Estimated by a model fitted to DFT

1. tetragonal NbP (103)/MoSi2-type TaNi$_{2}$ (112) interface: ML-estimated r²SCAN+rVV10 ideal work of separation 3.94 J/m²
2. D022 NbGa$_{3}$ (001)/CsCl-type HoHg (111) interface: ML-estimated r²SCAN+rVV10 ideal work of separation 2.45 J/m²
3. face-centered cubic Ag (111)/pyrite-type RuTe$_{2}$ (111) interface: ML-estimated r²SCAN+rVV10 (remark: this method failed a lab check: work of separation) ideal work of separation 1.45 J/m²
4. hexagonal LaZn$_{5}$ (11-21)/α-Ta (110) interface: ML-estimated r²SCAN+rVV10 ideal work of separation 3.14 J/m²
5. AuCu3-type TmIn$_{3}$ (100)/fcc Pt (111) interface: ML-estimated r²SCAN+rVV10 ideal work of separation 3.95 J/m²
6. cubic CsF (110)/orthorhombic RbO (011) interface: ML-estimated r²SCAN+rVV10 ideal work of separation 0.32 J/m²
7. P63/mmc Cd(0001) on P-3m1 MgO2H2(0001): ML-estimated r²SCAN+rVV10 (remark: this method failed a lab check: work of separation) ideal work of separation 0.32 J/m²
8. Pm-3m LaPd3(111) on Cmcm TiSi2(010): ML-estimated r²SCAN+rVV10 ideal work of separation 2.85 J/m²
9. P21/m TaS3(10-1) on I41/a CaMoO4(112): ML-estimated r²SCAN+rVV10 (remark: this method failed a lab check: work of separation) ideal work of separation 0.34 J/m²
10. perovskite GdScO$_{3}$ (001)/orthorhombic Ge$_{2}$ON$_{2}$ (110) interface: ML-estimated r²SCAN+rVV10 ideal work of separation 1.77 J/m²
11. P63/mmc Zr3Al3C5(0001) on P213 PtAl(111): ML-estimated r²SCAN+rVV10 ideal work of separation 3.28 J/m²
12. tetragonal NbTe$_{4}$ (110)/cubic CsPbF$_{3}$ (110) interface: ML-estimated r²SCAN+rVV10 (remark: this method failed a lab check: work of separation) ideal work of separation 0.24 J/m²
13. tetragonal ZnF$_{2}$ (100)/cubic InSb (110) interface: ML-estimated r²SCAN+rVV10 ideal work of separation 0.6 J/m²
14. B2 VTc (100)/α-W (100) interface: ML-estimated r²SCAN+rVV10 ideal work of separation 6.07 J/m²
15. D03 Fe$_{3}$Al (100)/hexagonal MoC (11-20) interface: ML-estimated r²SCAN+rVV10 ideal work of separation 4.57 J/m²
16. Cmc21 Si2N2O(100) on R-3 CaPdF6(01-12): ML-estimated r²SCAN+rVV10 ideal work of separation 2.01 J/m²
17. C-terminated W$_{2}$C (110)–Ga (010) interface: ML-estimated r²SCAN+rVV10 (remark: this method has passed no lab check, and failed one on pairs that react) ideal work of separation 2.24 J/m²
18. tetragonal MnF$_{2}$ (100)/orthorhombic Ag$_{2}$GeO$_{3}$ (011) interface: ML-estimated r²SCAN+rVV10 ideal work of separation 0.73 J/m²
19. hexagonal NbN (10-10)/orthorhombic CaAg (111) interface: ML-estimated r²SCAN+rVV10 ideal work of separation 2.1 J/m²
20. hexagonal Ti$_{2}$AlC (0001)/orthorhombic PtSi (100) interface: ML-estimated r²SCAN+rVV10 ideal work of separation 4.45 J/m²
21. fcc Cu (110)/monoclinic HfSe$_{3}$ (001) interface: ML-estimated r²SCAN+rVV10 (remark: this method failed a lab check: work of separation) ideal work of separation 1.32 J/m²
22. Pnma Co2Si(100) on Cmcm Nb2B3(010): ML-estimated r²SCAN+rVV10 ideal work of separation 5.75 J/m²
23. P21/m MoTe2(001) on P63/mmc Hf(10-11): ML-estimated r²SCAN+rVV10 ideal work of separation 1.84 J/m²
24. hexagonal Hf$_{3}$Al$_{3}$C$_{5}$ (0001)/rhombohedral RbNdSe$_{2}$ (0001) interface: ML-estimated r²SCAN+rVV10 (remark: this method failed a lab check: work of separation) ideal work of separation 0.32 J/m²
25. P4132 Ta3Al2C(110) on P63/mmc Zn(10-10): ML-estimated r²SCAN+rVV10 ideal work of separation 3.01 J/m²
26. cubic TbHg (111)/tetragonal SnO (001) interface: ML-estimated r²SCAN+rVV10 (remark: this method failed a lab check: work of separation) ideal work of separation 1.27 J/m²
27. fcc Pt (100)/hexagonal Zr$_{3}$Al$_{3}$C$_{5}$ (0001) interface: ML-estimated r²SCAN+rVV10 ideal work of separation 4.82 J/m²
28. cubic PrB$_{6}$ (111)/cubic LuRh$_{2}$ (111) interface: ML-estimated r²SCAN+rVV10 ideal work of separation 3.3 J/m²
29. perovskite CaSnO$_{3}$ (001)/cubic LiBr (110) interface: ML-estimated r²SCAN+rVV10 ideal work of separation 1.13 J/m²
30. tetragonal SrTiN$_{2}$ (001)/rhombohedral Ba$_{3}$Nb$_{2}$O$_{8}$ (01-12) interface: ML-estimated r²SCAN+rVV10 ideal work of separation 0.78 J/m²
31. MgCO$_{3}$ (10−14)–Ru (0001) interface: ML-estimated r²SCAN+rVV10 (remark: this method failed a lab check: a work of adhesion's change between two substrates) ideal work of separation 0.7 J/m²
32. Pmmn Cu3Al(001) on P4/nmm WO3(001): ML-estimated r²SCAN+rVV10 (remark: this method failed a lab check: work of separation) ideal work of separation 1.13 J/m²